Properties predicted by machine learning for possibly hypothetical materials (not simulated directly).

Task: estimate the ML-r2SCANh result for RbTlGaAlS4 in P1.
Answer: E_form -1.15 eV/atom

Q: What does ML-r2SCAN+rVV10 with HSE06 band edges give for monolayer GaSe on ZrTe2 (remark: this method failed a lab check)?
A: The n-type barrier height is 1.62 eV.